Surrogate-model predictions

I4/mmm NbGa3(001) on Pm-3m Sr3SnO(100) by ML-r2SCAN+rVV10 => work of separation 1.6 J/m²
Fm-3m Pd(100) on Cmcm TiSi2(010) by ML-r2SCAN+rVV10 => work of separation 4.5 J/m²
Ni(111) on Al-ended Ti3AlC2(0001) (312 MAX structure) by ML-r2SCAN+rVV10 (remark: this method has passed no lab check, and failed one on pairs that react) => work of separation 4.4 J/m²
NiSb (101̄0)/SnO₂ (100) interface by ML-r2SCAN+rVV10 (remark: this method failed a lab check: work of separation) => work of separation 0.6 J/m²
YSe (100)/RbHoSe₂ (112̄0) interface by ML-r2SCAN+rVV10 (remark: this method failed a lab check: work of separation) => work of separation 0.8 J/m²
P63/mmc MnAs(10-10) on P63/mmc Cr2AlC(0001) by ML-r2SCAN+rVV10 => work of separation 3.2 J/m²
Cmcm ZrTe5(010) on P-3m1 PtTe2(0001) by ML-r2SCAN+rVV10 => work of separation 0.3 J/m²
ZrRu (100)/PbTe (100) interface by ML-r2SCAN+rVV10 (remark: this method failed a lab check: work of separation) => work of separation 2.6 J/m²
Fe (110)/KBr (100) interface by ML-r2SCAN+rVV10 (remark: this method failed a lab check: work of separation) => work of separation 0.3 J/m²
P63/mmc Ta4AlC3(0001) on P63/mmc Hf(10-10) by ML-r2SCAN+rVV10 => work of separation 4.4 J/m²
MnPt (001)/Ru (101̄0) interface by ML-r2SCAN+rVV10 => work of separation 4.8 J/m²
Zr₃Te (100)/SrTiO₃ (100) interface by ML-r2SCAN+rVV10 (remark: this method failed a lab check: work of separation) => work of separation 2.7 J/m²